Surrogate-model predictions

{"compound": "film of calcium(111) on MnP-type iridium monosilicide (011)", "method": "ML-r2SCAN+rVV10", "remark": "this method has passed no lab check, and failed one on pairs that react", "interfacial cleavage energy [J/m^2]": 2.72}
{"compound": "orthorhombic Ag3PSe4(010)/trigonal lanthanum oxysulfide (0001) stack", "method": "ML-r2SCAN+rVV10", "work of separation (WoS) [J/m^2]": 0.57}
{"compound": "Im-3m Li(111) on P-6m2 TaN(11-20)", "method": "ML-r2SCAN+rVV10", "work of separation (WoS) [J/m^2]": 2.64}
{"compound": "fcc gold(111)/cubic gallium antimonide (111)B stack", "method": "ML-r2SCAN+rVV10", "remark": "this method failed a lab check: work of separation", "work of separation (WoS) [J/m^2]": 1.35}
{"compound": "B20 PdGa(110)/hexagonal BaAgSb(10-10) stack", "method": "ML-r2SCAN+rVV10", "remark": "this method failed a lab check: work of separation", "work of separation (WoS) [J/m^2]": 1.41}
{"compound": "orthorhombic Cu2SnTe3(010)/trigonal hafnium ditelluride (0001) stack", "method": "ML-r2SCAN+rVV10", "work of separation (WoS) [J/m^2]": 0.25}
{"compound": "L12 trinickel silicide (110)/cubic LuPd(100) stack", "method": "ML-r2SCAN+rVV10", "work of separation (WoS) [J/m^2]": 4.7}
{"compound": "cubic Ni3Ge(111)/trigonal BaMg2Bi2(0001) stack", "method": "ML-r2SCAN+rVV10", "remark": "this method failed a lab check: work of separation", "work of separation (WoS) [J/m^2]": 1.93}
{"compound": "tetragonal molybdenum disilicide (101)/hexagonal hafnium(10-10) stack", "method": "ML-r2SCAN+rVV10", "work of separation (WoS) [J/m^2]": 4.07}
{"compound": "cubic tantalum carbide (100)/post-perovskite CaPtO3(010) stack", "method": "ML-r2SCAN+rVV10", "remark": "this method failed a lab check: work of separation", "work of separation (WoS) [J/m^2]": 1.5}
{"compound": "orthorhombic yttrium monosilicide (010)/hexagonal strontium(0001) stack", "method": "ML-r2SCAN+rVV10", "work of separation (WoS) [J/m^2]": 1.19}
{"compound": "zinc-blende zinc telluride (110)/orthorhombic scandium(III) sulfide (001) stack", "method": "ML-r2SCAN+rVV10", "work of separation (WoS) [J/m^2]": 0.31}
{"compound": "Cmc21 Ca3Ti2O7(100) on P21/m HfSe3(101)", "method": "ML-r2SCAN+rVV10", "work of separation (WoS) [J/m^2]": 0.48}
{"compound": "L10 platinum manganese (110)/chalcopyrite copper aluminum ditelluride (001) stack", "method": "ML-r2SCAN+rVV10", "remark": "this method failed a lab check: work of separation", "work of separation (WoS) [J/m^2]": 1.79}
{"compound": "hexagonal tantalum disilicide (0001)/apatite Ca5P3O12F(0001) stack", "method": "ML-r2SCAN+rVV10", "remark": "this method failed a lab check: work of separation", "work of separation (WoS) [J/m^2]": 1.08}
{"compound": "cubic FeCo(110)/cubic osmium monosilicide (110) stack", "method": "ML-r2SCAN+rVV10", "remark": "this method failed a lab check: work of separation", "work of separation (WoS) [J/m^2]": 4.26}
{"compound": "CaFe2O4-type strontium indate (001)/monoclinic CuNbO3(110) stack", "method": "ML-r2SCAN+rVV10", "work of separation (WoS) [J/m^2]": 1.23}
{"compound": "fcc silver(100)/CdSb-type zinc monoarsenide (010) stack", "method": "ML-r2SCAN+rVV10", "remark": "this method failed a lab check: work of separation", "work of separation (WoS) [J/m^2]": 1.43}
{"compound": "hexagonal tantalum disulfide (0001)/orthorhombic Ba3P4(010) stack", "method": "ML-r2SCAN+rVV10", "remark": "this method failed a lab check: work of separation", "work of separation (WoS) [J/m^2]": 1.12}
{"compound": "cubic ScPd3(110)/cubic iridium(100) stack", "method": "ML-r2SCAN+rVV10", "work of separation (WoS) [J/m^2]": 4.39}
{"compound": "orthorhombic ruthenium diantimonide (110)/tetragonal Ba2ZnN2(001) stack", "method": "ML-r2SCAN+rVV10", "work of separation (WoS) [J/m^2]": 0.91}
{"compound": "orthorhombic silver thiophosphate (100)/orthorhombic barium hydride (001) stack", "method": "ML-r2SCAN+rVV10", "work of separation (WoS) [J/m^2]": 1.12}
{"compound": "hcp thallium(10-11)/MAX-phase Ti2AlN(0001) stack", "method": "ML-r2SCAN+rVV10", "work of separation (WoS) [J/m^2]": 2.47}
{"compound": "L12 CuAu3(100)/rhombohedral LaCuO3(01-12) stack", "method": "ML-r2SCAN+rVV10", "work of separation (WoS) [J/m^2]": 2.54}
{"compound": "Fm-3m Fe3Al(111) on P-6m2 NbN(10-10)", "method": "ML-r2SCAN+rVV10", "work of separation (WoS) [J/m^2]": 3.47}
{"compound": "cubic copper niobium sulfide (110)/hexagonal sodium peroxide (10-10) stack", "method": "ML-r2SCAN+rVV10", "work of separation (WoS) [J/m^2]": 0.9}
{"compound": "fcc nickel(111)/hexagonal LaGa2(0001) stack", "method": "ML-r2SCAN+rVV10", "work of separation (WoS) [J/m^2]": 3.73}
{"compound": "orthorhombic SrSn(111)/α-V3S(110) stack", "method": "ML-r2SCAN+rVV10", "work of separation (WoS) [J/m^2]": 1.46}
{"compound": "antifluorite diiridium phosphide (111)/tantalum nitride (10-10) (P-62m) stack", "method": "ML-r2SCAN+rVV10", "work of separation (WoS) [J/m^2]": 3.8}
{"compound": "cubic magnesium selenide (100)/cubic SiGe(110) stack", "method": "ML-r2SCAN+rVV10", "work of separation (WoS) [J/m^2]": 0.71}
{"compound": "MoSi2-type TaNi2(110)/orthorhombic tin monosulfide (100) stack", "method": "ML-r2SCAN+rVV10", "remark": "this method failed a lab check: work of separation", "work of separation (WoS) [J/m^2]": 1.87}
{"compound": "AlB2-type ytterbium disilicide (11-20)/bcc sodium(110) stack", "method": "ML-r2SCAN+rVV10", "work of separation (WoS) [J/m^2]": 0.94}